Estimates for ideal, clean interfaces

Cu2CdGeTe4 (001) with a FePt (001) overlayer | ML-predicted r²SCAN+rVV10 (remark: this method failed a lab check: work of separation) | ideal work of separation (W_sep): 2.5 J/m^2
TaP (103) with a hexagonal La (0001) overlayer | ML-predicted r²SCAN+rVV10 | ideal work of separation (W_sep): 2.87 J/m^2
Au (111) on RhSi (110) | ML-predicted r²SCAN+rVV10 (remark: this method has passed no lab check, and failed one on pairs that react) | separation work: 2.5 J/m^2
Fd-3m YRh2(111) on P3121 Te(10-10) | ML-predicted r²SCAN+rVV10 (remark: this method failed a lab check: work of separation) | ideal work of separation (W_sep): 2.8 J/m^2
Pm-3m BaSnO3(100) on Fd-3m C(100) | ML-predicted r²SCAN+rVV10 | ideal work of separation (W_sep): 3.22 J/m^2
FeBO3 (10-11) with a Cu3Al (100) overlayer | ML-predicted r²SCAN+rVV10 (remark: this method failed a lab check: work of separation) | ideal work of separation (W_sep): 1.69 J/m^2
Fddd TiGe2(010) on P-3m1 Ba5Nb4O15(0001) | ML-predicted r²SCAN+rVV10 (remark: this method failed a lab check: work of separation) | ideal work of separation (W_sep): 0.48 J/m^2
Ni3Si (110) with a Ti2InN (10-10) overlayer | ML-predicted r²SCAN+rVV10 | ideal work of separation (W_sep): 2.88 J/m^2